The numbers that follow are not calculations or measurements: all are machine-learned estimates of what the specified method would give. Some random noise has been added.

In this work, the impurity-modified work of separation for the Pt(001)/rock salt-type LiCl(001) boundary decorated with 8.7 atoms of S per square nanometre (remark: this method failed a lab check: a work of adhesion's change between two substrates) at the ML-r2SCAN+rVV10 level is 0.22 J/m2.
Q: What is the ML-r2SCAN+rVV10 relaxed adhesion energy (work per area to split the interface, minimized over which surface keeps the impurity) for VSi-ended A15-type V3Si(001) covered first with F at a dose of 3.7e14 cm^-2 and then with In(101) (remark: this method has passed no lab check, and failed one on pairs that react)? A: 1.6 J/m2.
The short answer is that the ML-r2SCAN best-site segregation energy for an interstitial Pd atom at the SiGe3(001) face beneath a layer of amorphous Ta0.8Zr0.2O2.4 (remark: an idealized interface; a learned potential made the glass) is 0.1 eV.
For a dopant-vacancy complex of composition AlV in Si with the Na interstitial attached, the sequential binding energy (energy with which the preformed neutral cluster holds one further neutral interstitial) at the ML-HSE06 level of theory is 1.79 eV.
Density functional theory with ML-HSE06 puts the neutral-pair binding energy for the nearest-neighbour pair of the P-on-Ge substitution and Cr on the Ge sublattice in SiGe at about 1.2 eV.
Density functional theory with ML-r2SCAN puts the work of adhesion (energy per area to part the interface into relaxed surfaces, leaving the impurity where the energy is lower) for Cr(110) bonded to Ta2C(01-12) (anti-CdI2 structure) with F impurities at 1.3e15 cm⁻² in between (remark: not checked against measurements) at 0.9 J/m2.
For the first-neighbour pair formed by Au at a site normally held by Ge and vanadium at an interstitial site in SiGe, ordered as zinc blende (the real alloy is random), the neutral-pair binding energy (positive when the pair is more stable than its separate neutral parts) expected from ML-HSE06 is about 2.2 eV.
For Sr substituting for Si and B at an interstitial site side by side in Si, the ML-HSE06 defect binding energy (pair and separate parts all uncharged, positive means bound) is 3.49 eV.
Going by ML-r2SCAN, the interface segregation energy (referenced to the dopant inside the semiconductor, negative if the best interface site attracts it) for the S interstitial at the IrSn2/Si(110) interface (remark: an idealized interface) should be -2.03 eV.
Using ML-r2SCAN, we find that the interface segregation energy (referenced to the dopant inside the semiconductor, negative if the best interface site attracts it) for the WSi2 (MoSi2 type)/Ge(001) heterointerface hosting a single Ru interstitial (remark: an idealized interface) is -2.8 eV.
Evaluating the defect binding energy (pair and separate parts all uncharged, positive means bound) for P on the N sublattice and one Na atom in an interstitial position side by side in GaN (P63mc) with ML-HSE06 gives about 0.7 eV.
Note on the interface between Ag(001) and rock salt-type VC(001) containing Al impurities at 1.4e15 cm⁻² (remark: this method has passed no lab check, and failed one on pairs that react): interfacial work of separation (both surfaces relaxed, impurity retained by the one that binds it more strongly) with ML-r2SCAN+rVV10 is 2.43 J/m².
If you need the work of separation for Ni(111) deposited over S at 2/3 monolayer coverage on HfO2(001) (baddeleyite structure) (remark: this method failed a lab check: a work of adhesion's change between two substrates), ML-r2SCAN+rVV10 gives 0.35 J/m2.
